Machine-learning estimates for materials that may not exist

1. LaV3O9 (space group P2_1/m), interstitial La diffusion, ion charge: 3, path: the easiest: ML-r²SCAN on a learned potential's paths migration barrier 2.30 eV
2. BaCd7Se8S4O28 (space group P4/mmm), interstitial Se diffusion, ion charge: 2, path: the easiest: ML-HSE06 on a learned potential's paths migration barrier 0.62 eV